## trigonal Au2CuPt3 in P-3m1, neutral copper-site vacancy (VCu), Cu-rich conditions
ML-r2SCAN results
formation enthalpy: 0.98 eV

## ZrCoO4 in I41/amd, neutral O vacancy, O-rich
ML-r2SCAN+U results
formation enthalpy: 1.37 eV

## monoclinic SnPb2Se4 in P21/c, neutral selenium-site vacancy (VSe), Se-rich conditions
ML-r2SCAN+rVV10 results
formation enthalpy: 1.17 eV

## Ca3Ni4Pd4 in I-43m, neutral Pd vacancy, Pd-rich
ML-r2SCAN results
formation enthalpy: 1.27 eV